Formula & Theory & Remark & Result \\
\hline
interface of AgTaO$_{3}$ with PbSnO$_{3}$ (substrate: PbSnO$_{3}$(001)) & an ML model of a dielectric-dependent hybrid + spin-orbit coupling & this method failed a lab check & hole barrier from AgTaO$_{3}$ into PbSnO$_{3}$ 0.01 eV \\
CaSnO3/Ba0.5Sr0.5TiO3 on PrScO3(001) & an ML model of a dielectric-dependent hybrid + spin-orbit coupling & this method failed a lab check & hole barrier from CaSnO$_{3}$ into Ba$_{0.5}$Sr$_{0.5}$TiO$_{3}$ -1.10 eV \\
interface of PbSn$_{0.5}$Ti$_{0.5}$O$_{3}$ with LaLuO$_{3}$ (substrate: YAl$_{0.5}$Lu$_{0.5}$O$_{3}$(001)) & an ML model of a dielectric-dependent hybrid + spin-orbit coupling & this method failed a lab check & hole barrier from PbSn$_{0.5}$Ti$_{0.5}$O$_{3}$ into LaLuO$_{3}$ 0.29 eV \\
interface of β-(In$_{0.125}$Ga$_{0.875}$)$_{2}$O$_{3}$ with β-AlGaO$_{3}$ (substrate: β-In$_{2}$O$_{3}$(010)) & an ML model of a dielectric-dependent hybrid + spin-orbit coupling & this method failed a lab check & hole barrier from β-In$_{0.25}$Ga$_{1.75}$O$_{3}$ into β-AlGaO$_{3}$ 0.00 eV \\
LaLuO3/Ba0.5Pb0.5ZrO3 on BaSnO3(001) & an ML model of a dielectric-dependent hybrid + spin-orbit coupling & this method failed a lab check & hole barrier from LaLuO$_{3}$ into Ba$_{0.5}$Pb$_{0.5}$ZrO$_{3}$ -0.10 eV \\
Ba0.5Pb0.5ZrO3/KTa0.5Nb0.5O3 on BaTiO3(001) & an ML model of a dielectric-dependent hybrid + spin-orbit coupling & this method failed a lab check & hole barrier from Ba$_{0.5}$Pb$_{0.5}$ZrO$_{3}$ into KTa$_{0.5}$Nb$_{0.5}$O$_{3}$ 0.75 eV \\
interface of β-Al$_{0.75}$In$_{0.5}$Ga$_{0.75}$O$_{3}$ with β-AlIn$_{0.25}$Ga$_{0.75}$O$_{3}$ (substrate: β-Al$_{1.5}$Ga$_{0.5}$O$_{3}$($\bar{2}$01)) & an ML model of a dielectric-dependent hybrid + spin-orbit coupling & this method failed a lab check & hole barrier from β-Al$_{0.75}$In$_{0.5}$Ga$_{0.75}$O$_{3}$ into β-AlIn$_{0.25}$Ga$_{0.75}$O$_{3}$ 0.37 eV \\
interface of BiGaO$_{3}$ with LaIrO$_{3}$ (substrate: LSAT(001)) & an ML model of a dielectric-dependent hybrid + spin-orbit coupling & this method failed a lab check & hole barrier from BiGaO$_{3}$ into LaIrO$_{3}$ 0.56 eV \\
Ca0.5Pb0.5HfO3/Ba0.5Ca0.5ZrO3 on SrTiO3(001) & an ML model of a dielectric-dependent hybrid + spin-orbit coupling & this method failed a lab check & hole barrier from Ca$_{0.5}$Pb$_{0.5}$HfO$_{3}$ into Ba$_{0.5}$Ca$_{0.5}$ZrO$_{3}$ 1.59 eV \\
KTaO3/SrHfO3 on Ba0.5Ca0.5SnO3(001) & an ML model of a dielectric-dependent hybrid + spin-orbit coupling & this method failed a lab check & hole barrier from KTaO$_{3}$ into SrHfO$_{3}$ 0.36 eV \\
interface of K$_{0.5}$Na$_{0.5}$TaO$_{3}$ with Ba$_{0.5}$Ca$_{0.5}$TiO$_{3}$ (substrate: LSAT(001)) & an ML model of a dielectric-dependent hybrid + spin-orbit coupling & this method failed a lab check & hole barrier from K$_{0.5}$Na$_{0.5}$TaO$_{3}$ into Ba$_{0.5}$Ca$_{0.5}$TiO$_{3}$ -0.50 eV \\
interface of β-(Al$_{0.125}$Ga$_{0.875}$)$_{2}$O$_{3}$ with β-Ga$_{2}$O$_{3}$ (substrate: β-Al$_{0.5}$In$_{0.25}$Ga$_{1.25}$O$_{3}$($\bar{2}$01)) & an ML model of a dielectric-dependent hybrid + spin-orbit coupling & this method failed a lab check & hole barrier from β-Al$_{0.25}$Ga$_{1.75}$O$_{3}$ into β-Ga$_{2}$O$_{3}$ -0.01 eV \\
La0.5Bi0.5InO3/CaZrO3 on BiAl0.25Sc0.75O3(001) & an ML model of a dielectric-dependent hybrid + spin-orbit coupling & this method failed a lab check & hole barrier from La$_{0.5}$Bi$_{0.5}$InO$_{3}$ into CaZrO$_{3}$ 1.19 eV \\
PbTiO3/LaGa0.5Sc0.5O3 on SrTiO3(001) & an ML model of a dielectric-dependent hybrid + spin-orbit coupling & this method failed a lab check & hole barrier from PbTiO$_{3}$ into LaGa$_{0.5}$Sc$_{0.5}$O$_{3}$ 1.22 eV \\
interface of KTaO$_{3}$ with Ba$_{0.5}$Pb$_{0.5}$TiO$_{3}$ (substrate: KNbO$_{3}$(001)) & an ML model of a dielectric-dependent hybrid + spin-orbit coupling & this method failed a lab check & hole barrier from KTaO$_{3}$ into Ba$_{0.5}$Pb$_{0.5}$TiO$_{3}$ -0.94 eV \\
interface of Ca$_{0.5}$Pb$_{0.5}$Zr$_{0.75}$Sn$_{0.25}$O$_{3}$ with LaGa$_{0.25}$Sc$_{0.75}$O$_{3}$ (substrate: SrTiO$_{3}$(001)) & an ML model of a dielectric-dependent hybrid + spin-orbit coupling & this method failed a lab check & hole barrier from Ca$_{0.5}$Pb$_{0.5}$Zr$_{0.75}$Sn$_{0.25}$O$_{3}$ into LaGa$_{0.25}$Sc$_{0.75}$O$_{3}$ 1.09 eV \\
SrHfO3/PbZr0.5Ge0.5O3 on KTaO3(001) & an ML model of a dielectric-dependent hybrid + spin-orbit coupling & this method failed a lab check & hole barrier from SrHfO$_{3}$ into PbZr$_{0.5}$Ge$_{0.5}$O$_{3}$ -1.18 eV \\
interface of NaSbO$_{3}$ with BaTiO$_{3}$ (substrate: PbTiO$_{3}$(001)) & an ML model of a dielectric-dependent hybrid + spin-orbit coupling & this method failed a lab check & hole barrier from NaSbO$_{3}$ into BaTiO$_{3}$ -0.99 eV \\
interface of K$_{0.5}$Ag$_{0.5}$Ta$_{0.75}$Nb$_{0.25}$O$_{3}$ with La$_{0.5}$Bi$_{0.5}$LuO$_{3}$ (substrate: BaTiO$_{3}$(001)) & an ML model of a dielectric-dependent hybrid + spin-orbit coupling & this method failed a lab check & hole barrier from K$_{0.5}$Ag$_{0.5}$Ta$_{0.75}$Nb$_{0.25}$O$_{3}$ into La$_{0.5}$Bi$_{0.5}$LuO$_{3}$ -0.88 eV \\
interface of PbHfO$_{3}$ with Ba$_{0.5}$Sr$_{0.5}$ZrO$_{3}$ (substrate: PbZr$_{0.5}$Ti$_{0.5}$O$_{3}$(001)) & an ML model of a dielectric-dependent hybrid + spin-orbit coupling & this method failed a lab check & hole barrier from PbHfO$_{3}$ into Ba$_{0.5}$Sr$_{0.5}$ZrO$_{3}$ 1.21 eV \\
interface of NaSbO$_{3}$ with NaNb$_{0.75}$Sb$_{0.25}$O$_{3}$ (substrate: SrHf$_{0.25}$Ti$_{0.75}$O$_{3}$(001)) & an ML model of a dielectric-dependent hybrid + spin-orbit coupling & this method failed a lab check & hole barrier from NaSbO$_{3}$ into NaNb$_{0.75}$Sb$_{0.25}$O$_{3}$ -0.45 eV \\
interface of CaSnO$_{3}$ with Sr$_{0.5}$Pb$_{0.5}$Zr$_{0.25}$Sn$_{0.75}$O$_{3}$ (substrate: Sr$_{0.5}$Ca$_{0.5}$HfO$_{3}$(001)) & an ML model of a dielectric-dependent hybrid + spin-orbit coupling & this method failed a lab check & hole barrier from CaSnO$_{3}$ into Sr$_{0.5}$Pb$_{0.5}$Zr$_{0.25}$Sn$_{0.75}$O$_{3}$ -1.28 eV \\
interface of KNbO$_{3}$ with K$_{0.5}$Ag$_{0.5}$TaO$_{3}$ (substrate: KTaO$_{3}$(001)) & an ML model of a dielectric-dependent hybrid + spin-orbit coupling & this method failed a lab check & hole barrier from KNbO$_{3}$ into K$_{0.5}$Ag$_{0.5}$TaO$_{3}$ -0.06 eV \\
K0.5Ag0.5SbO3/SrZrO3 on PrScO3(001) & an ML model of a dielectric-dependent hybrid + spin-orbit coupling & this method failed a lab check & hole barrier from K$_{0.5}$Ag$_{0.5}$SbO$_{3}$ into SrZrO$_{3}$ 0.85 eV \\
interface of PbTiO$_{3}$ with LaScO$_{3}$ (substrate: Ba$_{0.5}$Pb$_{0.5}$TiO$_{3}$(001)) & an ML model of a dielectric-dependent hybrid + spin-orbit coupling & this method failed a lab check & hole barrier from PbTiO$_{3}$ into LaScO$_{3}$ 1.03 eV \\
interface of La$_{0.5}$Y$_{0.5}$Al$_{0.75}$In$_{0.25}$O$_{3}$ with AgSbO$_{3}$ (substrate: CaTiO$_{3}$(001)) & an ML model of a dielectric-dependent hybrid + spin-orbit coupling & this method failed a lab check & hole barrier from La$_{0.5}$Y$_{0.5}$Al$_{0.75}$In$_{0.25}$O$_{3}$ into AgSbO$_{3}$ -0.92 eV \\
LaScO3/RbNbO3 on NaNbO3(001) & an ML model of a dielectric-dependent hybrid + spin-orbit coupling & this method failed a lab check & hole barrier from LaScO$_{3}$ into RbNbO$_{3}$ 0.15 eV \\
KNbO3/CaZr0.75Hf0.25O3 on Sr0.5Pb0.5Sn0.25Ti0.75O3(001) & an ML model of a dielectric-dependent hybrid + spin-orbit coupling & this method failed a lab check & hole barrier from KNbO$_{3}$ into CaZr$_{0.75}$Hf$_{0.25}$O$_{3}$ 0.38 eV \\
interface of PbGeO$_{3}$ with AgNbO$_{3}$ (substrate: LaGaO$_{3}$(001)) & an ML model of a dielectric-dependent hybrid + spin-orbit coupling & this method failed a lab check & hole barrier from PbGeO$_{3}$ into AgNbO$_{3}$ -0.07 eV \\
interface of PbHfO$_{3}$ with SrHf$_{0.75}$Sn$_{0.25}$O$_{3}$ (substrate: Ca$_{0.5}$Pb$_{0.5}$SnO$_{3}$(001)) & an ML model of a dielectric-dependent hybrid + spin-orbit coupling & this method failed a lab check & hole barrier from PbHfO$_{3}$ into SrHf$_{0.75}$Sn$_{0.25}$O$_{3}$ 1.38 eV \\
interface of PbTiO$_{3}$ with K$_{0.5}$Ag$_{0.5}$TaO$_{3}$ (substrate: SrTiO$_{3}$(001)) & an ML model of a dielectric-dependent hybrid + spin-orbit coupling & this method failed a lab check & hole barrier from PbTiO$_{3}$ into K$_{0.5}$Ag$_{0.5}$TaO$_{3}$ 0.88 eV \\
interface of LaAl$_{0.75}$Sc$_{0.25}$O$_{3}$ with KTaO$_{3}$ (substrate: SrSnO$_{3}$(001)) & an ML model of a dielectric-dependent hybrid + spin-orbit coupling & this method failed a lab check & hole barrier from LaAl$_{0.75}$Sc$_{0.25}$O$_{3}$ into KTaO$_{3}$ 0.02 eV \\